Task: estimate the ML-HSE06 result for YCu₃Al₂O₆ (#1).
Answer: predicted energy band gap 2.84 eV

Task: estimate the ML-HSE06 result for Hf5MgGa2Mo3O23 (P21).
Answer: predicted energy band gap 3.63 eV